Predictions of a model fitted to DFT for real and hypothetical materials (not simulated directly)

ML-HSE06 + SOC run on CdTe0.375Se0.625/Ga0.5625Al0.4375As interface grown on GaAs(001) finished: estimated second layer's gap = 1.94 eV
ML-HSE06 + SOC run on Ge0.375Si0.625/Ge0.09375Si0.90625 interface grown on Ge(110) finished: estimated second layer's gap = 0.81 eV
ML-HSE06 + SOC run on Ge0.9375Si0.0625/Si0.1875Ge0.6875Sn0.125 interface grown on Si(110) finished: estimated second layer's gap = 0.241 eV
ML-HSE06 + SOC run on In0.0625Al0.8125Ga0.125P/Al0.5In0.5P interface grown on In0.35Ga0.65As(001) finished: estimated second layer's gap = 1.93 eV
ML-HSE06 + SOC run on AlSb/CdSe interface grown on Ge(110) finished: estimated second layer's gap = 1.19 eV
ML-HSE06 + SOC run on In0.375Ga0.625As/GaAs0.3125Sb0.6875 on GaAs(001) finished: estimated second layer's gap = 0.65 eV
ML-HSE06 + SOC run on Ga0.1875In0.8125As/In0.6875Ga0.3125As0.6875P0.3125 interface grown on InAs0.4375P0.5625(001) finished: estimated second layer's gap = 0.631 eV
ML-HSE06 + SOC run on Al0.125Ga0.875As0.375Sb0.625/Cd0.125Mg0.875S0.3125Se0.6875 interface grown on InP(001) finished: estimated second layer's gap = 3.34 eV